## Co$_{5}$InTa$_{4}$ (space group P4/mmm, tetragonal)
ML-DFT (r2SCAN) results
imaginary part of the dielectric constant at a wavelength of 633 nm: 21.2

## FeN$_{2}$Pt$_{5}$Ti (space group P6$_{3}$/mmc, hexagonal)
ML-DFT (r2SCAN) results
imaginary part of the dielectric constant at a wavelength of 633 nm: 25.2